{"compound": "SrY2GaGe4", "space_group": "#166", "method": "ML-r2SCAN meta-GGA", "position of the reflectivity dip [nm]": 459}